crystal  symmetry  functional  remark  predicted band gap [eV]
SrDy3Al2Ag2Bi  P1  ML-r2SCAN  4f levels left out  0.0